Surrogate-model predictions

Calculations on interstitial Cu next to interstitial Fe in zinc-blende ZnSe [F-43m] with ML-HSE06 (remark: shallow levels aren't counted) yield an E(3+/2+) - E_VBM of 0.07 eV.
With estimated HSE06, we obtain for the H interstitial next to Be incorporated on the Zr sublattice in baddeleyite (zirconium(IV) oxide) a binding energy Eb (positive means attraction) for Be_{Zr}⁰ + H_{i}⁺ ⇌ (Be_{Zr}–H_{i})⁺ of 0.97 eV.
With estimated HSE06, we obtain for the vanadium interstitial next to a Be-site vacancy in wurtzite beryllium monoxide [P63mc, no. 186] a binding energy Eb (positive means attraction) for V_{Be}²⁻ + vanadium_{i}³⁺ ⇌ (V_{Be}–vanadium_{i})⁺ of 5.04 eV.
Calculations on the C interstitial next to Ga incorporated on the Al sublattice in α-aluminum(III) oxide with estimated HSE06 (remark: shallow levels aren't counted) yield an E(+/0) - E_VBM of 3.9 eV.
With ML-estimated HSE06, we obtain for Cl incorporated on the C sublattice next to Au incorporated on the Si sublattice in 4H-carborundum [P63mc, no. 186] (remark: shallow levels aren't counted) an E(2+/+) - E_VBM of 0.74 eV.
With estimated HSE06, we obtain for C incorporated on the O sublattice next to Be incorporated on the Y sublattice in cubic yttrium sesquioxide [Ia-3, no. 206] (remark: shallow levels aren't counted) an E(3+/+) - E_VBM of 3.18 eV.
With surrogate HSE06, we obtain for Zn incorporated on the Si sublattice next to Sb incorporated on the Si sublattice in beta-trisilicon tetranitride (remark: shallow levels aren't counted) a donor ionization energy (+/0) of 5.57 eV.
Calculations on Ge on Ga's site next to Zn on Ga's site in beta-Ga2O3 [C2/m] with surrogate HSE06 yield a binding energy Eb (positive means attraction) for EF = Ev + Eg/2 of 0.52 eV.
With ML-HSE06, we obtain for the K interstitial next to an O-site vacancy in cubic scandium sesquioxide [Ia-3, no. 206] (remark: shallow levels aren't counted) a donor ionization energy (+/0) of 0.73 eV.
With ML-predicted HSE06, we obtain for the Co interstitial next to the C interstitial in diamond-cubic germanium [Fd-3m, no. 227] a binding energy Eb (positive means attraction) for C_{i}⁻ + Co_{i}⁺ + e⁻ ⇌ (C_{i}–Co_{i})⁻ of 1.08 eV.
With estimated r²SCAN, we obtain for vanadium interstitial migration in monoclinic hafnium(IV) oxide [P21/c, no. 14] (2+ charge state) a migration barrier of 2.89 eV.
Calculations on K incorporated on the Zr sublattice next to As incorporated on the Zr sublattice in zirconium(IV) silicate [I41/amd, no. 141] with estimated HSE06 (remark: shallow levels aren't counted) yield a donor ionization energy (+/0) of 5.79 eV.